Machine-learning estimates, not calculations

With estimated HSE06, we obtain for an extra Li atom between lattice sites with substitutional Se on the N site as its nearest neighbour in w-AlN (remark: shallow levels aren't counted) a transition level below conduction band (+1/0) of 0.95 eV.
Calculations on a Hf atom occupying a La site next to Hf on the La site in hexagonal La2O3 with surrogate HSE06 (remark: shallow levels aren't counted) yield a depth of the +2/0 level below the CBM of 0.53 eV.